Neither calculated nor measured, every value below is a machine-learned model's estimate of what the named method would find. Some random noise has been added.

For the interfacial segregation energy for an interstitial Co atom at an interface site in the Mg (hcp)/Si(111) stack (remark: an idealized interface), the estimated r2SCAN value is about -1.3 eV.
What does estimated r2SCAN give for the segregation energy of an interface between ScGa2 (relaxed from COD 1523235) and Si(001) containing interstitial F (remark: an idealized interface)? -3.07 eV.
Result for the LaRh2/Ge(110) heterointerface hosting an interstitial Na atom (remark: an idealized interface), estimated r2SCAN level, segregation energy (final minus initial energy as the dopant leaves the semiconductor interior for the best interface site): -1.1 eV.
If estimated r2SCAN is used for C on the Si sublattice at the boundary between Si(110) and a film of Sr5Ge3 (relaxed from COD 8101451) (remark: an idealized interface), the resulting dopant segregation energy (best interface site relative to the semiconductor interior, negative if the interface is preferred) is -1.3 eV.
Turning to substitutional Bi on the Si site at the junction of Y2C and Si(001) (remark: an idealized interface), the estimated r2SCAN interfacial dopant segregation energy amounts to -1.40 eV.
In this work, the interface segregation energy (lowest-energy interface site minus semiconductor bulk site) for interstitial Cr at the interface of V (bcc) on Si(110) (remark: an idealized interface) at the estimated r2SCAN level is -2.6 eV.
The estimated r2SCAN number for the interface segregation energy (lowest-energy interface site minus semiconductor bulk site) of an interface between Gd and Si(001) containing the Se-on-Si substitution (remark: an idealized interface) is -4.51 eV.
Within the estimated r2SCAN approximation, the minimum segregation energy (interface minus semiconductor interior, at the most favourable site) for interstitial Fe at the interface between Mg and Ge(001) (remark: an idealized interface) takes the value -1.75 eV.
Method: estimated r2SCAN; property: dopant segregation energy; structure: the Er5Si3 (Mn5Si3 type)/Si(111) interface with a single Li interstitial (remark: an idealized interface); value: -0.7 eV.
With estimated r2SCAN, the dopant segregation energy (positive if the dopant prefers the semiconductor interior to every interface site) for the Mo interstitial at the SiGe(001) face beneath a layer of LaRh2 (remark: an idealized interface) is -1.45 eV.
For Be on the Si sublattice at the junction of AuSn (relaxed from COD 1510301) and Si(110) (remark: an idealized interface), the segregation energy (negative when the best interface site is more stable than a site inside the semiconductor) expected from estimated r2SCAN is -0.6 eV.
Note that the estimated r2SCAN segregation energy (final minus initial energy as the dopant leaves the semiconductor interior for the best interface site) for the Ta_i defect at an interface site in the amorphous ZrO1.71N0.19/SiGe3(001) stack (remark: an idealized interface; a learned potential made the glass) is -2.7 eV.
Q: What is the estimated r2SCAN dopant segregation energy (best interface site relative to the semiconductor interior, negative if the interface is preferred) for La5Si3 on Ge(001) with substitutional Sn on the Ge site at the interface (remark: an idealized interface)? A: about -0.6 eV.
Estimated r2SCAN | NiB (relaxed from COD 9008947) on Si(110) with substitutional N at the interface (remark: an idealized interface) | segregation energy (dopant energy at the best interface site minus that inside the semiconductor) | -2.67 eV
What does estimated r2SCAN give for the interfacial segregation energy of NbIr (relaxed from COD 2310164) on Si(110) with one Ga atom in place of a host Si atom at the interface (remark: an idealized interface)? -0.58 eV.
